{"formula": "Li₄RbBiTiO₃", "sg": "P2₁/c", "xc": "ML-r²SCAN+rVV10", "formation energy per atom [eV per atom]": -1.93}
{"formula": "RbHgAuSe₂", "sg": "Cmme", "xc": "ML-r²SCAN+rVV10", "formation energy per atom [eV per atom]": -0.62}
{"formula": "GaVO4", "sg": "C2221", "xc": "ML-r²SCAN", "formation energy per atom [eV per atom]": -2.31}
{"formula": "TiNiPd₂", "sg": "Cmcm", "xc": "ML-revTPSS", "formation energy per atom [eV per atom]": -0.57}
{"formula": "SrSbSe2Br", "sg": "P21", "xc": "ML-r²SCAN+rVV10", "formation energy per atom [eV per atom]": -1.33}
{"formula": "Ce₂IrAl₄", "sg": "P4/nmm", "xc": "ML-r²SCAN", "formation energy per atom [eV per atom]": -0.66}
{"formula": "Ca₂AgSn₈", "sg": "P4/mmm", "xc": "ML-r²SCAN", "formation energy per atom [eV per atom]": -0.19}
{"formula": "Co₃Zn₂Al", "sg": "Pmn2₁", "xc": "ML-r²SCAN", "formation energy per atom [eV per atom]": -0.11}
{"formula": "Cs₂LiVOF₅", "sg": "I4mm", "xc": "ML-r²SCAN+U", "formation energy per atom [eV per atom]": -3.07}
{"formula": "Ag₂MgGeTe₂S₂", "sg": "C2", "xc": "ML-HSE06+D3", "formation energy per atom [eV per atom]": -0.45}
{"formula": "Ta₇Cl₃N₆", "sg": "P3̄1m", "xc": "ML-r²SCAN", "formation energy per atom [eV per atom]": -1.16}
{"formula": "BaGeP₂", "sg": "I4̄2d", "xc": "ML-HSE06", "formation energy per atom [eV per atom]": -0.66}